Surrogate-model predictions

formula & theory & remark & result \\
\hline
hexagonal Pm(0001) on a full-Heusler Co$_2$FeAl(111) substrate & ML-r2SCAN+rVV10 & - & ideal work of separation (W$_{sep}$) 3.95 J m-2 \\
Pm-3m FeCo(110) on P6/mmm BaAg5(0001) & ML-r2SCAN+rVV10 & - & ideal work of separation (W$_{sep}$) 2.43 J m-2 \\
rhombohedral InF$_3$(0001) on a cubic LiCl(100) substrate & ML-r2SCAN+rVV10 & - & ideal work of separation (W$_{sep}$) 0.31 J m-2 \\
Fm-3m NaI(100) on Cmce KO(110) & ML-r2SCAN+rVV10 & - & ideal work of separation (W$_{sep}$) 0.35 J m-2 \\
hexagonal HfB$_2$(11$\bar{2}$0) on a B2 ThTe(100) substrate & ML-r2SCAN+rVV10 & - & ideal work of separation (W$_{sep}$) 3.91 J m-2 \\
cubic TbHg(100) on a tetragonal TiH$_2$(101) substrate & ML-r2SCAN+rVV10 & - & ideal work of separation (W$_{sep}$) 2.3 J m-2 \\
face-centered cubic Au(110) on a monoclinic Ga$_2$O$_3$(100) substrate & ML-r2SCAN+rVV10 & this method failed a lab check: work of separation & ideal work of separation (W$_{sep}$) 0.75 J m-2 \\
tetragonal FeNi(001) on an orthorhombic Fe$_3$Al$_2$Si$_4$(010) substrate & ML-r2SCAN+rVV10 & - & ideal work of separation (W$_{sep}$) 3.6 J m-2 \\
hexagonal Tm(10$\bar{1}$0) on a rhombohedral NaN$_3$(01$\bar{1}$2) substrate & ML-r2SCAN+rVV10 & this method failed a lab check: work of separation & ideal work of separation (W$_{sep}$) 1.33 J m-2 \\
tetragonal CuAu(001) on a hexagonal NiSb(0001) substrate & ML-r2SCAN+rVV10 & - & ideal work of separation (W$_{sep}$) 3.32 J m-2 \\
Pt(001) on TiSi(001) (FeB structure) & ML-r2SCAN+rVV10 & this method has passed no lab check, and failed one on pairs that react & separation work 4.97 J m-2 \\
Ir(001) coating on B-terminated TiB$_2$(0001) & ML-r2SCAN+rVV10 & this method has passed no lab check, and failed one on pairs that react & separation work 5.46 J m-2 \\
orthorhombic InGaN$_2$(100) [wurtzite (11-20)] on a monoclinic Al$_2$O$_3$(100) substrate & ML-r2SCAN+rVV10 & - & ideal work of separation (W$_{sep}$) 0.81 J m-2 \\
orthorhombic CuTe(001) on a tetragonal ZnGeP$_2$(110) substrate & ML-r2SCAN+rVV10 & this method failed a lab check: work of separation & ideal work of separation (W$_{sep}$) 0.28 J m-2 \\
Pb(001) on MoN(10−10) (δ-MoN structure) & ML-r2SCAN+rVV10 & this method has passed no lab check, and failed one on pairs that react & separation work 0.96 J m-2 \\
orthorhombic CaH$_2$(011) on a B3 BeTe(110) substrate & ML-r2SCAN+rVV10 & - & ideal work of separation (W$_{sep}$) 1.05 J m-2 \\
A15 W(110) on an orthorhombic Fe$_3$Al$_2$Si$_4$(010) substrate & ML-r2SCAN+rVV10 & - & ideal work of separation (W$_{sep}$) 5.37 J m-2 \\
cubic GaN(110) on a cubic KBr(100) substrate & ML-r2SCAN+rVV10 & - & ideal work of separation (W$_{sep}$) 0.66 J m-2 \\
cubic LuPd(110) on a tetragonal Pt$_2$Si(101) substrate & ML-r2SCAN+rVV10 & - & ideal work of separation (W$_{sep}$) 3.23 J m-2 \\
Im-3m Fe(110) on Pbam PbZrO3(001) & ML-r2SCAN+rVV10 & this method failed a lab check: work of separation & ideal work of separation (W$_{sep}$) 1.47 J m-2 \\
face-centered cubic Pd(110) on a tetragonal PaAs$_2$(001) substrate & ML-r2SCAN+rVV10 & - & ideal work of separation (W$_{sep}$) 3.19 J m-2 \\
monoclinic Ni$_3$Sn$_4$(100) on a tetragonal SnO(001) substrate & ML-r2SCAN+rVV10 & this method failed a lab check: work of separation & ideal work of separation (W$_{sep}$) 1.17 J m-2 \\
trigonal TiTe$_2$(0001) on an orthorhombic Pt$_2$Ge$_3$(100) substrate & ML-r2SCAN+rVV10 & - & ideal work of separation (W$_{sep}$) 1.08 J m-2 \\
Pm-3m PbTiO3(100) on Pa-3 PtP2(100) & ML-r2SCAN+rVV10 & - & ideal work of separation (W$_{sep}$) 1.33 J m-2 \\